Estimated by a model fitted to DFT

surrogate r2SCAN+rVV10 predicts that I41md NbP(001) on P-4m2 AlInP2(100) [zincblende (110)] (remark: this method failed a lab check: work of separation) has a separation work of 2.77 J/m2. surrogate r2SCAN+rVV10 gives a W(110)/WO3(−101) (monoclinic tungsten trioxide structure) stack (remark: this method failed a lab check: a work of adhesion's change between two substrates) an ideal work of separation (W_sep) of 1.37 J/m2. surrogate r2SCAN+rVV10 gives Cmcm Fe3Al2Si4(010) on Fm-3m ZrO2(110) (remark: this method failed a lab check: work of separation) a separation work of 2.6 J/m2. surrogate r2SCAN+rVV10 gives a Ta(110)/ZrSi(210) (FeB structure) stack (remark: this method has passed no lab check, and failed one on pairs that react) an ideal work of separation (W_sep) of 3.74 J/m2. surrogate r2SCAN+rVV10 gives an Ir(111)/N-terminated Ta2N(11−21) (ε-Fe2N structure) stack (remark: this method has passed no lab check, and failed one on pairs that react) an ideal work of separation (W_sep) of 3.35 J/m2. surrogate r2SCAN+rVV10 predicts that a film of trigonal ZrTe2(0001) on tetragonal HfGeO4(001) (remark: this method failed a lab check: work of separation) has a separation work of 0.27 J/m2. surrogate r2SCAN+rVV10 predicts that a Pt(111)/AlF3(10−10) (rhombohedral trifluoride structure) stack (remark: this method failed a lab check: a work of adhesion's change between two substrates) has an ideal work of separation (W_sep) of 0.28 J/m2. surrogate r2SCAN+rVV10 predicts that a film of hexagonal YCo5(0001) on cubic RuAl(110) has a separation work of 4.1 J/m2. surrogate r2SCAN+rVV10 predicts that a film of orthorhombic WTe2(001) on cubic YZn(110) has a separation work of 1.24 J/m2. surrogate r2SCAN+rVV10 gives a film of cubic Mo3Si(110) on tetragonal Sn(110) a separation work of 3.57 J/m2. surrogate r2SCAN+rVV10 predicts that a film of cubic MgAl2O4(100) on cubic Cu3NbSe4(100) has a separation work of 0.86 J/m2. surrogate r2SCAN+rVV10 gives a film of hexagonal Cd(10-11) on tetragonal TaO2(100) a separation work of 0.6 J/m2.